Approximate values: calculated results with some random noise added.

Estimated conduction band offset (Si$_{0.75}$Ge$_{0.25}$ relative to Si) for the Si$_{0.75}$Ge$_{0.25}$/Si(001) interface (remark: the alloy is an ordered stand-in) (approximate HSE06 hybrid DFT): -0.02 eV.
If you need the conduction band offset (Al$_{0.5}$Ga$_{0.5}$As relative to GaAs) for the interface of Al$_{0.5}$Ga$_{0.5}$As grown on (001) GaAs, approximate r2SCAN meta-GGA gives about 0.20 eV.
Turning to the interface of InAs grown on (001) GaSb, the approximate HSE06 hybrid DFT conduction band offset (InAs relative to GaSb) amounts to -0.81 eV.
The value we adopt for the approximate HSE06 hybrid DFT conduction band offset (In$_{0.5}$Ga$_{0.5}$P relative to GaAs) of the interface of In$_{0.5}$Ga$_{0.5}$P grown on (001) GaAs is about 0.40 eV.
Our approximate r2SCAN meta-GGA estimate of the conduction band offset (In$_{0.5}$Ga$_{0.5}$P relative to GaAs) for the interface of In$_{0.5}$Ga$_{0.5}$P grown on (001) GaAs is about 0.10 eV.
For the conduction band offset (Si$_{0.75}$Ge$_{0.25}$ relative to Si) of the Si$_{0.75}$Ge$_{0.25}$/Si(001) interface (remark: the alloy is an ordered stand-in), approximate HSE06 hybrid DFT yields about -0.2 eV.
The value we adopt for the approximate r2SCAN meta-GGA conduction band offset (InAs relative to GaSb) of the interface of InAs grown on (001) GaSb is about -0.72 eV.
Applied to the GaAs/Ge(110) interface, approximate HSE06 hybrid DFT gives the conduction band offset (GaAs relative to Ge) as about -0.1 eV.
Checked the approximate r2SCAN meta-GGA conduction band offset (Si$_{0.5}$Ge$_{0.5}$ relative to Si) for the Si$_{0.5}$Ge$_{0.5}$/Si(001) interface (remark: the alloy is an ordered stand-in) and got 0.11 eV.
The predicted conduction band offset (Ge relative to Si) for the interface of Ge on Si(111), using approximate HSE06 hybrid DFT, is 0.28 eV.
With the approximate HSE06 hybrid DFT functional, the conduction band offset (Si$_{0.5}$Ge$_{0.5}$ relative to Ge) for the interface of Si0.5Ge0.5 on Ge(001) (remark: the alloy is an ordered stand-in) works out to about -0.14 eV.
